Estimates for ideal, clean interfaces

compound; functional; remark; work of separation [J/m2]
tetragonal MnPd(110) covered by orthorhombic Ru4Si3(001); estimated r2SCAN+rVV10; -; 3.41
orthorhombic BaCl2(001) covered by tetragonal BaTe3(101); estimated r2SCAN+rVV10; -; 0.51
cubic YSb(100) covered by rock-salt InTe(100); estimated r2SCAN+rVV10; -; 0.97
trigonal La2O3(01-11) covered by monoclinic Hf2Te(001); estimated r2SCAN+rVV10; this method failed a lab check: work of separation; 1.29
rock-salt TbTe(100) covered by fcc Rh(100); estimated r2SCAN+rVV10; -; 3.06
P4/mmm BaNb7O9(001) on P4/mbm V3B2(100); estimated r2SCAN+rVV10; -; 2.86
rhombohedral PtTe(0001) covered by hexagonal Ho(10-10); estimated r2SCAN+rVV10; -; 2.26
Pm-3m Cu3Au(100) on P42/mnm TiO2(100); estimated r2SCAN+rVV10; this method failed a lab check: work of separation; 1.07
film of CoAl(110) on TiSi-terminated Mn5Si3-type Ti5Si3(10−11); estimated r2SCAN+rVV10; this method has passed no lab check, and failed one on pairs that react; 3.44
orthorhombic GeSe(100) covered by cubic LaPd3(110); estimated r2SCAN+rVV10; this method failed a lab check: work of separation; 1.7
I4/mcm Pt3Ge(101) on P63/mmc MoSe2(0001); estimated r2SCAN+rVV10; this method failed a lab check: work of separation; 1.1
orthorhombic InS(100) covered by hexagonal Ru(0001); estimated r2SCAN+rVV10; this method failed a lab check: work of separation; 1.93
trigonal MgO2H2(0001) covered by rutile IrO2(101); estimated r2SCAN+rVV10; this method failed a lab check: work of separation; 0.52
tetragonal BaTiO3(110) covered by trigonal BaMg2As2(0001); estimated r2SCAN+rVV10; -; 1.12
cubic CoSi(111) covered by body-centered tetragonal In(101); estimated r2SCAN+rVV10; -; 2.58